According to ML-DD-RSH-CAM, Se-site Br (BrSe) in PtSnSe in Pca2<sub>1</sub>, orthorhombic (remark: further charges may be stable) has a (+/0) charge transition level above the VBM of 0.54 eV.